Machine-learning estimates (not simulated directly):

We ran ML-r2SCAN+rVV10 on GaI2Cl [Pnna, #52] and found that its Young's modulus is 13.2 GPa.
When WMo2Sb4PTe2 [I4/mmm, #139] is calculated with ML-r2SCAN+rVV10, the Young's modulus is 207 GPa.
We ran ML-r2SCAN+rVV10 on Th2FeIn3 [R3m, #160] and found that its Young's modulus is 107 GPa.
We ran ML-DFT (r2SCAN) on Ti4CoIr [P42/mmc] and found that its Young's modulus is 181 GPa.